SiSrOxNy glass (Si:Sr = 88:12, O:N = 83:17) by an ML model of a learned potential => density (d) 2.7 g/cc